{"formula": "Ag3NbSe2Te2", "sg": "Cmm2", "case": "As on Te's site, in the growth that favours it most", "xc": "ML-r2SCAN+rVV10 with HSE06 band edges", "remark": "further charges may be stable", "formation energy with Fermi level in mid gap [eV]": 0.68}
{"formula": "triclinic Ca₂(Se₂O₅)(SeO₃)", "sg": "P1̄, #2", "case": "H interstitial defect (Hᵢ), growth conditions giving the lowest defect formation energy", "xc": "ML-r2SCAN with HSE06 band edges", "remark": "further charges may be stable", "formation energy with Fermi level in mid gap [eV]": 0.91}
{"formula": "monoclinic RbBS₃", "sg": "P2₁/c, #14", "case": "Ge at the S position (Ge_{S}), growth conditions giving the lowest defect formation energy", "xc": "ML-r2SCAN+rVV10 with HSE06 band edges", "remark": "further charges may be stable", "formation energy with Fermi level in mid gap [eV]": 1.90}
{"formula": "triclinic calcium metasilicate (CaSiO₃)", "sg": "P1̄, #2", "case": "Dy at the Ca position (Dy_{Ca}), growth conditions giving the lowest defect formation energy", "xc": "ML-r2SCAN with HSE06 band edges", "remark": "further charges may be stable", "formation energy with Fermi level in mid gap [eV]": -0.86}